Estimates, from a fitted model

# ML-estimated formation enthalpy [eV/atom]; ML-estimated rigidity modulus [GPa]; ML-estimated melting point [K]
TbSe3 is -1.33, 26.8, 1400
YbGaO3 is -3.05, 86, 2200
TiCu3S3 is -0.75, 33.5, 1300
Sr2PtO4 is -2.21, 56, 1900
ReSb2 is 0.04, 65, 1500
Mg2Nb is 0.02, 40.5, 1300
Hf6Cl2O11 is -3.64, 75, 2500
InTmI6 is -1.05, 7.6, 770
Re2Al3 is -0.40, 124, 2200
Ca2GeC2 is -0.29, 36.4, 1500
LiSb is -0.44, 14.7, 800
LuGe6C3SBr16 is -0.65, 6.6, 500
TbO3C is -2.79, 50.1, 1600
Ni0.9Cr0.1 is -0.01, 90, 1600
LuB6 is -0.41, 82, 2600
monoclinic CeSO5 (space group P21/m) is -2.51, 26.6, 1000
Lu5Cl8 is -2.09, 16.3, 1200
PbHf3S7 is -1.57, 27.3, 1600
AuBi2Br9 is -0.56, 6.0, 510
CuNi0.04Pd0.96 is -0.11, 48.1, 1400
Cr3AlGe4 is -0.14, 69, 1200
GaCrVHoO7 is -2.75, 61, 1700
BiO0.8Te0.2I is -0.84, 17.2, 860
SbTe is -0.12, 18.3, 850
TlCl3 is -0.82, 6.1, 440
PbMn2O6 is -1.58, 76, 1500
tetragonal Fe3Lu (space group I4/mmm) is -0.13, 60, 1700
Tl2LuKI6 is -1.22, 6.2, 790
NdP9N16 is -0.61, 83, 1500
Nb2Ca2S7 is -1.50, 26.9, 1400
F2Si3 is -1.36, 26.9, 830
Ba2Sb2O7 is -2.40, 71, 1800